Estimated by a model fitted to DFT

Within ML-estimated r2SCAN+rVV10, I4/mcm Mo5Si3(110) on P6222 NbSi2(10-10) is found to have a work of separation of 3.9 J m⁻². PdCoO$_{2}$(0001) on top of cubic La(100) was studied in ML-estimated r2SCAN+rVV10, where its work of separation equals 5.4 J m⁻². Within ML-estimated r2SCAN+rVV10, the Li(110)/Al-terminated Ti$_{2}$AlN(0001) interface (remark: this method has passed no lab check, and failed one on pairs that react) is found to have a work of separation of 1.8 J m⁻². Sb$_{2}$Se$_{3}$(100) on top of ZrGeTe$_{4}$(010) was studied in ML-estimated r2SCAN+rVV10, where its work of separation equals 0.3 J m⁻². NdMg$_{2}$(111) on top of OsAl$_{2}$(001) was studied in ML-estimated r2SCAN+rVV10 (remark: this method failed a lab check: work of separation), where its work of separation equals 2.6 J m⁻². Fm-3m Co2FeAl(110) on Fm-3m ZrO2(110) was studied in ML-estimated r2SCAN+rVV10 (remark: this method failed a lab check: work of separation), where its work of separation equals 1.5 J m⁻². Er(10$\bar{1}$0) on top of ZrPtGe(001) was studied in ML-estimated r2SCAN+rVV10, where its work of separation equals 3.5 J m⁻². Within ML-estimated r2SCAN+rVV10, the Os(0001)/Ca-terminated CaTiO$_{3}$(010) interface (remark: this method failed a lab check: a work of adhesion's change between two substrates) is found to have a work of separation of 0.9 J m⁻².